Source of all values: a machine-learned model estimating the named method's output, not calculations or measurements. Some random noise has been added.

The ML-r2SCAN data give the interfacial segregation energy for the Na/Si(001) heterointerface hosting the Ru_i defect (remark: an idealized interface) as -0.7 eV.
With ML-r2SCAN, the best-site segregation energy (interface minus semiconductor interior) for the N interstitial where amorphous Mg0.8Al0.2O1.1 meets Si(001) (remark: an idealized interface; a learned potential made the glass) is about -1.0 eV.
For C substituting for Ge at the plane of contact between Pt3Si (cementite type) and Ge(001) (remark: an idealized interface), the dopant segregation energy (positive if the dopant prefers the semiconductor interior to every interface site) expected from ML-r2SCAN is 0.30 eV.
Property: energy of segregation (dopant at the optimal interface site minus dopant in the semiconductor); system: a single Mo interstitial at the interface that SiGe(001) forms with Eu (bcc) (remark: an idealized interface); ML-r2SCAN value: -2.64 eV.
For Au at an interstitial site at the interface of Ge(001) with an overlayer of Cd (remark: an idealized interface), ML-r2SCAN gives the segregation energy as about -2.8 eV.
Estimated bulk-to-interface transfer energy (dopant energy at the best interface site minus that in the semiconductor) for the B interstitial at the interface of Si(001) with an overlayer of CuAl (remark: an idealized interface) (ML-r2SCAN): -3.6 eV.
As for an interface between Bi and SiGe(001) containing an interstitial F atom (remark: an idealized interface), the energy of segregation (dopant at the optimal interface site minus dopant in the semiconductor) with ML-r2SCAN comes out at about -0.8 eV.
Evaluating the interfacial segregation energy (energy at the preferred interface site, taking the semiconductor interior as zero) for the Bi_Ge substitutional defect at the junction of Be and Ge(110) (remark: an idealized interface) with ML-r2SCAN gives -1.3 eV.
For substitutional Al on the Si site at the boundary between Si(111) and a film of WGe2 (remark: an idealized interface), the ML-r2SCAN interface segregation energy is -1.7 eV.
